crystal & theory & valence offset (film less substrate) [eV] \\
\hline
cuprite Cu$_2$O(110) with a cubic CaO(100) overlayer & ML-r2SCAN+rVV10 with HSE06 band edges & -1.59 \\
F-43m ZnS(110) on F-43m GaAs(110) & ML-r2SCAN+rVV10 with HSE06 band edges & -1.57 \\